Formula; Symmetry; Functional; Absolute infrared intensity of the most intense band [km/mol]
Sr2CaB6O12; No. 148; ML-DFT-r2SCAN; 7159
GePN3; No. 4; ML-DFT-r2SCAN; 1383
Co2Mn3O8; No. 31; ML-r2SCAN+U and PBEsol+U; 2548
Nb2Mg3S8; Pbam; ML-DFT-r2SCAN; 1324
Y2In4C3N6O6; No. 164; ML-DFT-r2SCAN; 10308
Rb2Mo2O7 (rubidium dimolybdate); No. 15; ML-DFT-r2SCAN; 1646
LiAg7Al8S16; No. 82; ML-DFT-r2SCAN; 2143
ScF3 (scandium fluoride); No. 115; ML-PBEsol+U; 827
Zr3O3N2; No. 5; ML-DFT-r2SCAN; 3098
Ag2InAlSe4; No. 82; ML-DFT-r2SCAN; 565
Na5YMo4O16; No. 88; ML-DFT-r2SCAN; 4309
Ca2MgS3; No. 71; ML-DFT-r2SCAN; 723
Ag6PaVTe8; No. 115; ML-r2SCAN+rVV10 and r2SCAN; 191
La2SiCN4F2; P1; ML-r2SCAN+U and HSE06; 2565
K2TeBr6 (potassium hexabromotellurate); No. 25; ML-r2SCAN+rVV10 and r2SCAN; 306
BiF3 (bismuth trifluoride); No. 221; ML-DFT-r2SCAN; 1557
RbN5; No. 62; ML-DFT-r2SCAN; 275
Tl3Ga3CoBiS4O24; P-3m1; ML-r2SCAN+U; 7266
Ba2CO4; No. 139; ML-DFT-r2SCAN; 3157
TiSn2O6; P42/mnm; ML-r2SCAN and HSE06; 3553
Na2B2Se5; C2/c; ML-DFT-r2SCAN; 579
Mg2ScGaCo2O8; No. 31; ML-r2SCAN+U and HSE06; 1482
BaGeCl6; No. 227; ML-DFT-r2SCAN; 736
CaYBiTe4; No. 10; ML-r2SCAN+rVV10 and r2SCAN; 554